Machine-learning estimates, not calculations

We ran surrogate HSE06 on the first-neighbour pair formed by substitutional Al on the Hf site and the S-on-O substitution in polar orthorhombic HfO2 and found that its charge-conserving binding energy for Al_Hf(-1) + S_O(+6) → Al_Hf–S_O(+5) is 3.65 eV.

We ran surrogate HSE06 on a nearest-neighbor pair of a Co atom at an interstitial site and substitutional Ge on the Al sublattice in 2H-AlN and found that its stabilization energy of the pair in Ge_Al(+1) + Co_i(0) → Ge_Al–Co_i(+1) is 0.29 eV.

We ran ML-estimated HSE06 on Be on Si's site next to Fe on Si's site in 4H-SiC and found that its energy gain upon Be_Si(-2) + Fe_Si(0) → Be_Si–Fe_Si(-2) is 0.29 eV.

When the Ca_Zr-P_Zr pair in monoclinic ZrO2 (space group P21/c) is calculated with estimated HSE06, the defect-pair binding energy for Ca_Zr(-2) + P_Zr(+1) → Ca_Zr–P_Zr(-1) is 0.96 eV.

We ran surrogate HSE06 on a Mn_Al substitution paired with nitrogen at an oxygen site in corundum (Al2O3) and found that its binding energy when E_F lies at mid-gap is 0.22 eV.

When the O vacancy beside a Lu atom occupying a Zr site in Hf0.5Zr0.5O2 in hafnia's polar orthorhombic form, with Hf and Zr in alternate (001) planes is calculated with ML-HSE06, the fixed-charge binding energy (q = -1) is 0 eV.

When a single Na atom replacing Ga paired with one O atom in place of a host N atom at nearest-neighbour distance in hexagonal GaN is calculated with ML-estimated HSE06, the binding energy (positive if they attract) (Na_Ga(-1) + O_N(+1) → Na_Ga–O_N(0)) is 1.45 eV.

When a substitutional N atom adjacent to a substitutional vanadium atom in silicon (Si) is calculated with ML-predicted HSE06, the binding energy (positive if they attract) (between neutral defects) is 1.76 eV.

We ran estimated HSE06 on the In_Ga-Nb_Ga complex in zinc-blende GaAs and found that its binding energy of the complex formed via In_Ga(0) + Nb_Ga(+2) → In_Ga–Nb_Ga(+2) is 0 eV.

When the As_Ga-In_Ga complex in β-Ga2O3 is calculated with ML-estimated HSE06, the binding energy (positive if they attract) (As_Ga(0) + In_Ga(0) → As_Ga–In_Ga(0)) is 0.05 eV.